Estimates, from a fitted model

MoC displays an ML-estimated formation enthalpy of -0.10 eV/atom. Gd5O3 displays an ML-estimated formation enthalpy of -2.41 eV/atom. MgH6SeO7 displays an ML-estimated formation enthalpy of -1.32 eV/atom. Hf5Ge4 displays an ML-estimated formation enthalpy of -0.84 eV/atom.